Machine-learning estimates, not calculations

Task: estimate the estimated r2SCAN+rVV10 result for Cmc21 Rb2Se3(010) on P4/nmm AgLaOS(001).
Answer: ideal work of separation (W_sep) 1 J m⁻²

Task: estimate the estimated r2SCAN+rVV10 result for the cubic nickel monoaluminide (110)/monoclinic bismuth scandate (010) interface (remark: this method failed a lab check: work of separation).
Answer: ideal work of separation (W_sep) 1.8 J m⁻²

Q: What does estimated r2SCAN+rVV10 give for the cubic ScPt3 (100)/cubic TiRu (110) interface?
A: The ideal work of separation (W_sep) is 4.7 J m⁻².

Q: What does estimated r2SCAN+rVV10 give for the orthorhombic germanium selenide (100)/orthorhombic Mg2PN3 (100) interface?
A: The ideal work of separation (W_sep) is 0.6 J m⁻².

Task: estimate the estimated r2SCAN+rVV10 result for the cubic HfIr3 (110)/hexagonal yttrium disilicide (10-11) interface.
Answer: ideal work of separation (W_sep) 4.4 J m⁻²

Task: estimate the estimated r2SCAN+rVV10 result for the platinum (001)/zirconium monosilicide (210) interface (remark: this method has passed no lab check, and failed one on pairs that react).
Answer: separation work 4.5 J m⁻²

Q: What does estimated r2SCAN+rVV10 give for the tantalum nitride (10-10) (P-6m2)/tetragonal Sr2Nb5O9 (001) interface?
A: The ideal work of separation (W_sep) is 2 J m⁻².

Q: What does estimated r2SCAN+rVV10 give for the monoclinic molybdenum dioxide (100)/orthorhombic AlGaN2 (100) [wurtzite (11-20)] interface (remark: this method failed a lab check: work of separation)?
A: The ideal work of separation (W_sep) is 3.2 J m⁻².

Task: estimate the estimated r2SCAN+rVV10 result for the hexagonal niobium digermanide (10-10)/tetragonal diiron boride (101) interface.
Answer: ideal work of separation (W_sep) 3.4 J m⁻²

Task: estimate the estimated r2SCAN+rVV10 result for the tetragonal molybdenum dioxide (001)/tetragonal Ag2BaGeS4 (001) interface (remark: this method failed a lab check: work of separation).
Answer: ideal work of separation (W_sep) 0.9 J m⁻²

Q: What does estimated r2SCAN+rVV10 give for the tetragonal molybdenum disilicide (001)/tetragonal TaRu (110) interface?
A: The ideal work of separation (W_sep) is 4.5 J m⁻².

Q: What does estimated r2SCAN+rVV10 give for the yttrium (0001)/Pb-terminated lead titanate (100) interface (remark: this method failed a lab check: a work of adhesion's change between two substrates)?
A: The separation work is 1.9 J m⁻².